Within ML-DFT-r2SCAN, the VIr₃–Si(110) interface is found to have an energy per unit interface area of -0.18 J/m².
Within ML-DFT-r2SCAN, the TiSb₂–BeTe(001) interface is found to have an energy per unit interface area of 0.86 J/m².
the Li–CdZnTe₂(110) interface was studied in ML-DFT-r2SCAN, where its energy per unit interface area equals -3.60 J/m².
Cr3Ge on InGaAs2(110) was studied in ML-DFT-r2SCAN, where its energy per unit interface area equals 1.71 J/m².
the Ta₂Se–N-terminated diamond(100) interface was studied in ML-DFT-r2SCAN, where its energy per unit interface area equals 2.49 J/m².
Within ML-DFT-r2SCAN, the Sc₃In–BeTe(110) interface is found to have an energy per unit interface area of -0.65 J/m².
the ScZn–β-Ga₂O₃(010) interface was studied in ML-DFT-r2SCAN, where its energy per unit interface area equals -2.98 J/m².
Within ML-DFT-r2SCAN, the Rh₂Si–In₂AsP(001) interface is found to have an energy per unit interface area of 0.89 J/m².
the Yb₃Si₅–Ga₂AsP(110) interface was studied in ML-DFT-r2SCAN, where its energy per unit interface area equals 0.01 J/m².
Within ML-DFT-r2SCAN, the W₂B–In₂AsP(001) interface is found to have an energy per unit interface area of 1.66 J/m².
the EuSi₂–InAlP₂(001) interface was studied in ML-DFT-r2SCAN, where its energy per unit interface area equals -0.29 J/m².
Within ML-DFT-r2SCAN, the TiSb–GaAs(100) interface is found to have an energy per unit interface area of 0.54 J/m².
Within ML-DFT-r2SCAN, the YZn–InAlP₂(001) interface is found to have an energy per unit interface area of -1.43 J/m².
the Hf₃Si₂–diamond(100) interface was studied in ML-DFT-r2SCAN, where its energy per unit interface area equals 3.68 J/m².
Within ML-DFT-r2SCAN, the CaAl₂–ZnS(001) interface is found to have an energy per unit interface area of -0.87 J/m².
the ScGa₃–InAlAs₂(001) interface was studied in ML-DFT-r2SCAN, where its energy per unit interface area equals 0.18 J/m².